Machine-learning estimates:

## (130)-oriented Sr<sub>3</sub>ZnTl surface in Pmc2<sub>1</sub>, #26
ML-r2SCAN+rVV10 results
E<sub>surf</sub>: 0.6 J/m²

## Li<sub>3</sub>B<sub>3</sub>W<sub>2</sub>C<sub>6</sub>O<sub>24</sub> in P-1, #2
ML-r2SCAN and HSE06 results
high-frequency dielectric constant: 2.7

## La<sub>0.5</sub>Bi<sub>0.5</sub>InO<sub>3</sub>/SrHfO<sub>3</sub> heterojunction (substrate: BaSnO<sub>3</sub>(001))
an ML model of a dielectric-dependent hybrid with spin–orbit coupling results
remark: this method failed a lab check
valence-band offset (La<sub>0.5</sub>Bi<sub>0.5</sub>InO<sub>3</sub> minus SrHfO<sub>3</sub>): 1.1 eV

## a-Al<sub>2</sub>O<sub>3</sub>/AgIr interface, with 2 interfacial O atoms per nm²
ML-r2SCAN results
remark: a learned potential made the glass
work of separation with slabs frozen at the interface geometry: 1.5 J/m²

## Cs<sub>6</sub>KGdBrCl<sub>9</sub> in P-1, #2
ML-r2SCAN+rVV10 results
E<sub>f</sub>: -2.4 eV per atom

## (110)-oriented Mg<sub>17</sub>TlSb<sub>11</sub> surface in Cm, #8
ML-RPBE results
RPBE adsorption energy of H: 0.1 eV

## (111)-oriented In<sub>5</sub>Se<sub>2</sub> surface in C2/c, #15
ML-r2SCAN results
E<sub>surf</sub>: 0.3 J/m²

## C<sub>15</sub>H<sub>9</sub>BrN<sub>2</sub>O<sub>3</sub>S in P-1, #2
ML-r2SCAN+rVV10 results
bulk modulus B<sub>0</sub>: 13 GPa